Surrogate-model predictions

ML-HSE06 run on SiC (space group F-43m), As_C with a neighbouring V_C [+2], 3C finished: migration energy = 6.03 eV
estimated r2SCAN run on zircon, ZrSiO4, +2 state of Pt interstitial finished: activation energy for migration = 1.06 eV
surrogate HSE06 run on zinc-blende ZnTe, mobile interstitial He in charge state 0 finished: migration enthalpy = 0.63 eV
surrogate r2SCAN run on α-quartz SiO2, H interstitial, q = +1 finished: migration barrier = 0.54 eV
estimated HSE06 run on Si (space group Fd-3m), Ti in interstitial configuration carrying total charge +2, diamond-cubic finished: migration barrier = 1.57 eV
estimated r2SCAN run on YOF, Fe interstitial carrying total charge +2, rhombohedral finished: migration enthalpy = 2.38 eV
ML-predicted r2SCAN run on InGaZnO4 (space group P2/m), interstitially diffusing B with charge +1, ordered crystalline finished: migration barrier = 1.28 eV
ML-estimated HSE06 run on Al2O3, Ge interstitial in charge state -2, corundum finished: migration barrier = 1.7 eV
estimated r2SCAN run on hafnon, HfSiO4, Br_O–V_O pair in charge state +1 finished: migration energy = 4.16 eV
ML-estimated HSE06 run on In2O3 (space group Ia-3), migration of interstitial carbon, bixbyite, charge 0 finished: long-range migration barrier = 2 eV
ML-estimated r2SCAN run on CdTe (space group F-43m), migration of interstitial Mn, zinc-blende, charge +1 finished: migration barrier = 0.63 eV
ML-estimated r2SCAN run on ZnO, Sr_Zn + V_Zn complex in the -2 charge state, wurtzite finished: migration barrier = 1.47 eV
ML-predicted r2SCAN run on zinc-blende GaP, interstitial Ru in the +2 charge state finished: migration barrier = 1.38 eV
estimated r2SCAN run on LaAlO3 (space group R-3c), diffusing Ca interstitials in the +2 charge state, rhombohedral finished: long-range migration barrier = 1.61 eV
estimated r2SCAN run on AlAs (space group F-43m), migration of interstitial tantalum, zinc-blende, charge -1 finished: rate-limiting migration barrier = 1.69 eV
surrogate HSE06 run on WSe2, Fe in interstitial configuration carrying total charge +3, bulk 2H finished: migration barrier = 1.06 eV
ML-r2SCAN run on germanium, P on interstitial sites with charge +1 finished: diffusion barrier = 0.56 eV
ML-r2SCAN run on MoS2, diffusing P interstitials carrying total charge +1, bulk 2H finished: activation energy for migration = 0.93 eV
estimated r2SCAN run on La2O3 (space group P-3m1), interstitial Be [0], hexagonal finished: migration enthalpy = 1.11 eV
ML-predicted r2SCAN run on Si2N2O (space group Cmc21), mobile interstitial Mn in the +2 charge state, orthorhombic finished: activation energy for migration = 0.39 eV
ML-predicted r2SCAN run on Al, substitutional La on the Al sublattice diffusing with a Al vacancy, fcc finished: long-range migration barrier = 1.67 eV
ML-r2SCAN run on ZrO2, Ti_i, q = +4, tetragonal finished: rate-limiting migration barrier = 2.45 eV
ML-r2SCAN run on ZnS (space group F-43m), interstitial Br diffusion, zinc-blende, charge +1 finished: rate-limiting migration barrier = 0.58 eV
estimated r2SCAN run on WS2, +3 state of Sc_int, bulk 2H finished: diffusion barrier = 1.36 eV
surrogate r2SCAN run on wurtzite GaN, mobile interstitial Ru with charge 0 finished: hopping barrier for long-range diffusion = 1.28 eV
estimated HSE06 run on C (space group Fd-3m), interstitial Cr with charge 0, diamond-cubic finished: migration barrier = 2.3 eV
ML-HSE06 run on LiTaO3 (space group R3c), platinum migration by the interstitial mechanism, rhombohedral, charge +1 finished: migration barrier = 1.63 eV
estimated HSE06 run on rock-salt MgO, diffusing Sb interstitials in the +1 charge state finished: migration barrier = 0.91 eV
surrogate r2SCAN run on TiO2, F_O bound to a nearest-neighbour O vacancy in the +3 charge state, rutile finished: migration barrier = 0.94 eV
ML-HSE06 run on SnO (space group P4/nmm), vanadium migration by the interstitial mechanism, tetragonal, charge +2 finished: migration barrier = 1.01 eV
ML-HSE06 run on Sc2O3 (space group Ia-3), interstitial Cu diffusion, bixbyite, charge 0 finished: migration enthalpy = 0.77 eV
ML-predicted r2SCAN run on HfO2 (space group Pca21), N interstitial in charge state +3, polar orthorhombic finished: long-range migration barrier = 0.88 eV